Machine-learning estimates, not calculations

ML-HSE06 run on ferroelectric orthorhombic HfO2, Mo on Hf's site next to Si on Hf's site finished: pair binding energy (Mo_Hf(+1) + Si_Hf(0) → Mo_Hf–Si_Hf(+1)) = 0.4 eV